Crystal  Method  Remark  Electron barrier height [eV]
gadolinium disilicide/AlGaN₂(101̄0)  ML-r2SCAN with HSE06 band edges  this method failed a lab check; 4f levels left out  1.6
gadolinium monosilicide/aluminum nitride (0001)  ML-r2SCAN with HSE06 band edges  this method failed a lab check; 4f levels left out  1.9
CaGe on β-Ga2O3(-201)  ML-r2SCAN with HSE06 band edges  this method failed a lab check  -0.3
NbB on GaN(10-10)  ML-r2SCAN with HSE06 band edges  this method failed a lab check  0.9
ZrW2 on Si(001), with segregated Ca  ML-r2SCAN with HSE06 band edges  this method failed a lab check  0.2
PdSn on AlGaSb2(001)  ML-r2SCAN with HSE06 band edges  this method failed a lab check  0.5
Nb₂AlC/AlGaN₂(101̄0)  ML-r2SCAN with HSE06 band edges  this method failed a lab check  1.8
Zr₅Ge₃/cadmium selenide (0001̄)  ML-r2SCAN with HSE06 band edges  this method failed a lab check  0.0
triiron silicide/4H-SiC(0001̄)  ML-r2SCAN with HSE06 band edges  this method failed a lab check  1.2
TiZn₃/aluminum arsenide (001)  ML-r2SCAN with HSE06 band edges  this method failed a lab check  0.8
NiZn/aluminum nitride (0001̄)  ML-r2SCAN with HSE06 band edges  this method failed a lab check  3.2
platinum dibismuthide/6H-SiC(0001̄)  ML-r2SCAN with HSE06 band edges  this method failed a lab check  1.1
Sc5Sn3 on 3C-SiC(001)  ML-r2SCAN with HSE06 band edges  this method failed a lab check  0.3
TiNi on diamond(001)  ML-r2SCAN with HSE06 band edges  this method failed a lab check  3.9
yttrium monosilicide/germanium(110)  ML-r2SCAN with HSE06 band edges  this method failed a lab check  0.6
Rh₃Te₂/c-BN(001)  ML-r2SCAN with HSE06 band edges  this method failed a lab check  3.6